Surrogate-model predictions

| formula | space group | case | method | remark | result |
|---|---|---|---|---|---|
| hexagonal La2O3 | P-3m1 | P_La-O_i complex | surrogate HSE06 | shallow levels aren't counted | transition level above valence band (+2/0) 1.57 eV |
| InGaZnO4 | - | Nb in interstitial configuration carrying total charge +5, ordered crystalline | surrogate r2SCAN | - | migration enthalpy 1.67 eV |
| cubic diamond (C) | - | single Ti atom replacing C as a nearest neighbour of a single Be atom replacing C | estimated HSE06 | - | energy lowering upon pairing, Be_C(0) + Ti_C(+1) → Be_C–Ti_C(+1) 4.71 eV |
| polar orthorhombic HfO2 | Pca21 | complex of Si on the Hf sublattice and a single P atom replacing O at nearest-neighbour separation | ML-estimated HSE06 | shallow levels aren't counted | (+3/+1) level measured from the valence band maximum 2.77 eV |
| quartz (SiO2) | P3221 | F-on-O substitution in the first coordination shell of the Na_i defect | ML-predicted HSE06 | - | fixed-charge binding energy (q = +2) -1.07 eV |
| rutile SnO2 | - | N on O's site next to interstitial Cl | ML-estimated HSE06 | shallow levels aren't counted | +1/0 level, VBM-referenced 1.64 eV |
| cuprite Cu2O | - | Ga on the O sublattice paired with Ti substituting for Cu at nearest-neighbour distance | estimated HSE06 | - | fixed-charge binding energy for Ga_O(+1) + Ti_Cu(+1) → Ga_O–Ti_Cu(+2) 0.25 eV |
| zinc blende boron arsenide | - | vanadium hopping between interstitial positions, 1- charge state | ML-predicted HSE06 | - | migration barrier 2.35 eV |
| bulk hexagonal BN | - | interstitial F and an extra Li atom between lattice sites side by side | surrogate HSE06 | - | charge-neutral pair binding energy 5.92 eV |
| diamond cubic Si | Fd-3m | Cl on Si's site next to interstitial vanadium (V, which isn't a vacancy) | ML-predicted HSE06 | - | binding energy Eb (neutral defects, positive means attraction) 2.01 eV |
| TiN | - | Pt_N with a neighbouring V_N, rock-salt | ML-r2SCAN | - | activation energy for migration 4.2 eV |
| In2O3 | Ia-3 | +2 state of Ta on interstitial sites, bixbyite | estimated r2SCAN | - | migration barrier 1.72 eV |
| β-Ga2O3 | - | N_O substitution paired with a Ta atom occupying a Ga site | ML-HSE06 | - | binding energy (positive if they attract) (between neutral defects) 1.99 eV |
| zinc-blende GaAs | F-43m | extra, interstitial Cl atom beside S substituting for As | ML-HSE06 | - | binding energy (Fermi level at the conduction band's bottom) 0.75 eV |
| Ni | Fm-3m | As_Ni–V_Ni complex, fcc | ML-r2SCAN | - | kinetic barrier to long-range diffusion 1.2 eV |
| wurtzite AlN | - | O substituting for N next to Cd on the Al sublattice | ML-estimated HSE06 | - | equilibrium binding energy at the valence band's top 0.31 eV |
| hexagonal GaN | - | complex of F at a N site and W replacing a Ga atom | ML-predicted HSE06 | - | complex binding energy, F_N(+1) + W_Ga(+1) → F_N–W_Ga(+2) 0.54 eV |
| bixbyite Sc2O3 | - | F at an O site paired with a Na interstitial | ML-estimated HSE06 | - | charge-conserving binding energy for F_O(+1) + Na_i(+1) → F_O–Na_i(+2) -0.22 eV |
| hafnon (HfSiO4) | - | Mo atom occupying a Hf site beside Ba on the Si site | estimated HSE06 | - | stabilization energy of the pair in Ba_Si(-2) + Mo_Hf(+2) → Ba_Si–Mo_Hf(0) 2.38 eV |
| In0.5Ga0.5As, with In and Ga in alternate (001) planes (the real alloy is mostly random) | - | Ba on interstitial sites in charge state +2 | ML-predicted HSE06 | - | kinetic barrier to long-range diffusion 1.26 eV |
| zircon, ZrSiO4 | - | +2 state of Be interstitial | ML-estimated HSE06 | - | migration barrier 0.37 eV |
| theta-Al2O3 | C2/m | iodine on the oxygen site beside carbon replacing an aluminum atom | ML-HSE06 | - | neutral binding energy 4.06 eV |
| Si2N2O | - | Mn in interstitial configuration in the 0 charge state, orthorhombic | ML-predicted r2SCAN | - | energy barrier for diffusion (excluding formation) 0.45 eV |
| Ge | Fd-3m | Ru migration by the interstitial mechanism, diamond-cubic, charge 0 | ML-predicted HSE06 | - | long-range migration barrier 0.78 eV |